Note: every value here is a machine-learned estimate of the named method's result; none was calculated or measured. Some random noise has been added.

Using ML-HSE06, we find that the complex binding energy (sum of the two neutral formation energies minus that of the neutral pair) for the 1NN complex of the B_i defect with a single As atom replacing P in InP is 0.6 eV.
The entry for the Ir(001)/lithium metasilicate-type Li2SiO3(100) interface with an amount of Cl equivalent to 0.20 ML (remark: this method failed a lab check: a work of adhesion's change between two substrates) records the ML-r2SCAN+rVV10 work of separation (relaxed separated slabs minus the joined interface, per unit area, with the impurity on its preferred side) as 0.5 J/m².
For a defect pair in germanium with a single Mn atom replacing Ge next to an extra Mo atom between lattice sites (remark: all defects neutral), the binding energy expected from ML-HSE06 is 2.7 eV.
System: Tl(0001) on MoSi2(101) (molybdenum disilicide structure) with H at 0.89 monolayer coverage where the two meet (remark: not checked against measurements); functional: ML-r2SCAN; work of separation: about 0.8 J/m2.
In the ML-HSE06 description of the nearest-neighbour configuration of Cu at an interstitial site and an extra Nb atom between lattice sites in 4H-SiC, the pair binding strength (energy by which the neutral pair lies below its separate neutral constituents) is 0.9 eV.
Within the ML-HSE06 approximation, the pairing energy (isolated neutral defects minus neutral pair, positive if bound) for a defect pair in monoclinic HfO2 with the Ti-on-Hf substitution next to Fe at an interstitial site takes the value 1.7 eV.
The short answer is that the ML-HSE06 pair binding energy for a defect pair in germanium with the O_i defect next to a substitutional S atom (remark: all defects neutral) is 0.6 eV.
Evaluating the dopant segregation energy (positive if the dopant prefers the semiconductor interior to every interface site) for the Lu (hcp)/Si(001) heterointerface hosting a single Mo interstitial (remark: an idealized interface) with ML-r2SCAN gives -2.8 eV.
